Li5N2O3 in P3m1 / ML-r2SCANh (remark: without LO-TO splitting) / top optical phonon: 1465 cm⁻¹
Sn2La2O7 in Fd-3m / ML-r2SCAN (remark: without LO-TO splitting) / top optical phonon: 686 cm⁻¹
L21 InPd2Y / ML-r2SCAN (remark: without LO-TO splitting) / top optical phonon: 158 cm⁻¹
Pt3Pd3Se4S4 in R-3m / ML-r2SCAN+rVV10 (remark: without LO-TO splitting) / top optical phonon: 357 cm⁻¹
SnCo8Si7 in P-1 / ML-r2SCAN (remark: without LO-TO splitting) / top optical phonon: 458 cm⁻¹
LiAg2US4 in P2/m / ML-r2SCAN (remark: without LO-TO splitting) / top optical phonon: 330 cm⁻¹
Dy5CsS8 in C2/m / ML-r2SCAN+rVV10 (remark: without LO-TO splitting) / top optical phonon: 337 cm⁻¹
Ag2EuSrS2F2 in P4mm / ML-r2SCAN (remark: without LO-TO splitting) / top optical phonon: 312 cm⁻¹
Ti2HfO6 in R-3m / ML-r2SCAN (remark: without LO-TO splitting) / top optical phonon: 791 cm⁻¹
RbI in Pm-3m / ML-r2SCAN+rVV10 (remark: without LO-TO splitting) / top optical phonon: 105 cm⁻¹
Ca3V2Mg3Se4 in P63 / ML-r2SCAN (remark: without LO-TO splitting) / top optical phonon: 325 cm⁻¹
LiSr3TaO6 in R-3c / ML-r2SCAN (remark: without LO-TO splitting) / top optical phonon: 755 cm⁻¹